These calculated values have been blurred a little, so none is exact.

Next is Si0.5Ge0.5 contacted by amorphous Ti0.33(Si,Ge)0.67 (sample 3) with P in place of Ge at site 3 of plane 2 (neighboring atoms: 1 Ge, 3 Si), where approximate r²SCAN (VASP, relaxed) puts the n-SBH change at about -0.63 eV.
Approximate r²SCAN (VASP, relaxed) | B_Si in the film at the a-Ti0.50(Si,Ge)0.50/Si0.5Ge0.5 interface (sample 17, site 8, neighbors: 7 Ti, 1 Ge, 1 Si) | n-SBH change | about 0.15 eV
Estimated n-SBH change for sulfur substituted for silicon at site 3 (next to 2 Ge and 2 Si) in atomic plane 4 of wide sample 3 of an amorphous Ti0.50(Si,Ge)0.50 contact on Si0.5Ge0.5 (approximate HSE06 (VASP, unrelaxed)): -0.65 eV.
In the case of the antimony dopant replacing silicon at site 1 of atomic plane 3 (coordinated by 4 Si) at the interface between silicon and amorphous Ni0.50Si0.50, sample 3, the n-SBH change from approximate r²SCAN (VASP, relaxed) is about -0.97 eV.
For sample 3 of silicon contacted by amorphous Hf0.50Si0.50 with the Si atom at site 2 of plane 1 (adjacent to 3 Hf and 3 Si) replaced by B, approximate HSE06 (Ansatz, unrelaxed, spin orbit: False) gives the n-SBH change as about 0.0 eV.
For reference, the approximate r²SCAN (Ansatz, unrelaxed) n-SBH change for the arsenic dopant replacing silicon at site 1 of atomic plane 1 (coordinated by 4 Si) at the interface between silicon and amorphous Ti0.33Si0.67, sample 2 is about -0.2 eV.
Applied to Sn for Si in plane 3 (site 1, with 4 Si as neighbours) at a contact of amorphous Ti0.50Si0.50 on Si, sample 11, approximate r²SCAN (VASP, relaxed) gives the n-SBH change as about -0.1 eV.
In approximate r²SCAN (VASP, relaxed), the n-SBH change associated with the B-doped a-Ti0.50(Si,Ge)0.50 contact on Si0.5Ge0.5 (wide sample 9, dopant on Ge site 7 in layer 2, coordination 1 Ti + 2 Ge + 1 Si) is about 0.10 eV.
At the approximate HSE06 with spin–orbit coupling level, the n-SBH change for the gallium dopant replacing silicon at site 1 of atomic plane 4 (coordinated by 4 Si) at the interface between silicon and amorphous Ti0.50Si0.50, sample 14 is about 0.5 eV.
The table lists the approximate r²SCAN (VASP, relaxed) n-SBH change for the tin dopant replacing silicon at site 1 of atomic plane 4 (coordinated by 4 Si) at the interface between silicon and amorphous Mo0.33Si0.67, sample 3 as -0.04 eV.
We consider Se for Si in the film (site 6, with 2 Ti, 2 Ge and 1 Si as neighbours) at a contact of amorphous Ti0.50(Si,Ge)0.50 on Si0.5Ge0.5, wide sample 6, for which the approximate r²SCAN (VASP, relaxed) n-SBH change is 0.0 eV.
